P63/mmc La(0001) on R-3c AlF3(10-11) was studied in ML-r2SCAN+rVV10 with HSE06 band edges (remark: this method failed a lab check), where its E$_{c}$ − E$_{F}$ at the interface equals 2.36 eV. yttrium tantalate (010) covered by AuSn(10$\bar{1}$1) was studied in ML-r2SCAN+rVV10 with HSE06 band edges (remark: this method failed a lab check), where its E$_{c}$ − E$_{F}$ at the interface equals 1.16 eV. Within ML-r2SCAN+rVV10 with HSE06 band edges, potassium niobate (100) covered by tetragonal yttrium disilicide (101) (remark: this method failed a lab check) is found to have an E$_{c}$ − E$_{F}$ at the interface of 0.00 eV. InGaSb$_{2}$(100) [zincblende (110)] covered by silver(111) was studied in ML-r2SCAN+rVV10 with HSE06 band edges (remark: this method failed a lab check), where its E$_{c}$ − E$_{F}$ at the interface equals 0.01 eV.